# Machine-learning estimates for possibly hypothetical materials (not simulated directly)

| compound | functional | remark | work of separation [J/m²] |
|---|---|---|---|
| film of monoclinic Ba2TiO4(001) on orthorhombic CdP2(100) | ML-r2SCAN+rVV10 | this method failed a lab check | 0.69 |